Machine-learning estimates, not calculations

ML-HSE06 run on germanium, S_Ge-Li_i pair finished: binding energy (attraction positive) for S_Ge(0) + Li_i(+1) + 2 e⁻ → S_Ge–Li_i(-1) = 0.65 eV
surrogate HSE06 run on HfO2 (Pca21), La in place of one Hf atom next to an extra, interstitial Cu atom finished: pair binding energy at total charge 0 = 0.38 eV
ML-HSE06 run on zinc-blende SiGe (F-43m), Mg_Si-Sc_Si pair, an ordered alloy (remark: shallow levels aren't counted) finished: ε(0/-1) referenced to the valence band edge = 0.1 eV
surrogate HSE06 run on cubic In2O3, Ag_In-Mo_In complex (remark: shallow levels aren't counted) finished: transition level below conduction band (+1/0) = 0.25 eV
ML-estimated HSE06 run on wurtzite GaN (P63mc), complex of substitutional Lu on the Ga sublattice and an extra, interstitial F atom finished: binding energy when E_F lies at the conduction band's bottom = 0.72 eV
estimated HSE06 run on monoclinic ZrO2 (P21/c), complex of Si in place of one O atom and a Sn atom occupying a Zr site finished: binding energy (positive if they attract) (between neutral defects) = 1.12 eV
surrogate HSE06 run on θ-Al2O3, As substituting for O paired with Hf replacing an Al atom (remark: shallow levels aren't counted) finished: distance of the +1/0 level below the conduction band = 4.11 eV
estimated HSE06 run on wurtzite AlN, single C atom replacing N and the Nb_Al substitutional defect side by side finished: binding energy (positive if they attract) (C_N(-1) + Nb_Al(+1) → C_N–Nb_Al(0)) = 1.17 eV
ML-predicted r2SCAN run on 4H-SiC, +2 state of Mo on C moving with a neighbouring V_C finished: rate-limiting migration barrier = 4.72 eV
ML-HSE06 run on α-quartz SiO2 (P3221), substitutional Ge on the Si sublattice next to an extra, interstitial Cu atom finished: binding energy with pair and constituents neutral = 1.27 eV
ML-predicted HSE06 run on beta-Ga2O3 (C2/m), complex of As on the Ga site and a Ti_Ga substitution finished: neutral binding energy = 0.05 eV
ML-estimated HSE06 run on bulk 2H-WSe2, interstitial F atom immediately neighbouring an empty Se lattice site finished: reaction energy gain for v_Se(0) + F_i(-1) → v_Se–F_i(-1) = 0.77 eV